Rough figures, taken from calculations and perturbed at random

HfO2 (Pca21), Y_Hf substitutional defect next to one Al atom in place of a host Hf atom
functional: approximate HSE06
remark: the host may rearrange around Al_Hf–Y_Hf(+2); the host may rearrange around Al_Hf(+1); the host may rearrange around Y_Hf(+1)
binding energy (Fermi level at the host's own trapped hole's level): 1.37 eV